Estimates for ideal, clean interfaces

| compound | functional | remark | work of separation [J/m²] |
|---|---|---|---|
| Rb2Se(110) [Fm-3m]/Sc2Se3(001) [Fddd] | ML-r2SCAN+rVV10 | - | 0.68 |
| CdCN2(01-12) [R-3m]/AlO2H(100) [Pnma] | ML-r2SCAN+rVV10 | - | 0.48 |
| YCuO2(11-22) [P6_3/mmc]/InN(11-20) [P6_3mc] | ML-r2SCAN+rVV10 | - | 1.96 |
| SrSn(010) [Cmcm]/AlTi4N3(0001) [P6_3/mmc] | ML-r2SCAN+rVV10 | - | 1.83 |
| PdCoO2(0001) [R-3m]/MgNb2O6(010) [Pbcn] | ML-r2SCAN+rVV10 | this method failed a lab check: work of separation | 2.08 |
| Ta2B(101) [I4/mcm]/PdHg(110) [P4/mmm] | ML-r2SCAN+rVV10 | - | 3.19 |
| PtAl(111) [P2_13]/Sc2O2S(0001) [P6_3/mmc] | ML-r2SCAN+rVV10 | this method failed a lab check: work of separation | 1.16 |
| Ir2P(111) [Fm-3m]/Ba2ZnBi2(110) [Ibam] | ML-r2SCAN+rVV10 | this method failed a lab check: work of separation | 1.65 |
| Pm-3m ScAl3(110) on Fddd Sc2S3(001) | ML-r2SCAN+rVV10 | this method failed a lab check: work of separation | 1.21 |
| Fm-3m ScSb(100) on Pnnm CaBr2(100) | ML-r2SCAN+rVV10 | this method failed a lab check: work of separation | 0.46 |
| F-43m InSb(110) on C2/m HgCdO2(100) | ML-r2SCAN+rVV10 | - | 0.81 |
| Fe3Si(100) [Fm-3m]/Cr2AlC(0001) [P6_3/mmc] | ML-r2SCAN+rVV10 | - | 5.22 |
| SrSn(001) [Cmcm]/Ir(110) [Fm-3m] | ML-r2SCAN+rVV10 | - | 2.98 |
| P-3m1 ZrTe2(0001) on Im-3m Ra(100) | ML-r2SCAN+rVV10 | - | 0.96 |
| TiN(100) [Fm-3m]/HgCdTe2(001) [P-4m2] [zincblende (100)] | ML-r2SCAN+rVV10 | this method failed a lab check: work of separation | 0.65 |
| FeB(110) [Pnma]/MoP(10-11) [P-6m2] | ML-r2SCAN+rVV10 | - | 3.55 |
| Ti5Al2C3(0001) [R-3m]/Tm(10-11) [P6_3/mmc] | ML-r2SCAN+rVV10 | - | 3.03 |
| SrMg2N2(0001) [P-3m1]/CuInO2(01-12) [R-3m] | ML-r2SCAN+rVV10 | - | 1.16 |
| MoP(10-10) [P-6m2]/MgSe2(110) [Pa-3] | ML-r2SCAN+rVV10 | this method failed a lab check: work of separation | 1.01 |
| 4H SiC(11-20)/GdScO3(110) [Pnma] | ML-r2SCAN+rVV10 | - | 2.63 |
| Ta(110) [Im-3m]/PbTiO3(100) [P4mm] | ML-r2SCAN+rVV10 | this method failed a lab check: work of separation | 2.61 |
| Fe2B(101) [I4/mcm]/V3Ge(111) [Pm-3n] | ML-r2SCAN+rVV10 | - | 4.51 |
| Mg2Sn(111) [Fm-3m]/GaAs(111)A [F-43m] | ML-r2SCAN+rVV10 | - | 1.08 |
| Co2MnGe(110) [Fm-3m]/CaSnO3(10-14) [R-3] | ML-r2SCAN+rVV10 | this method failed a lab check: work of separation | 1.85 |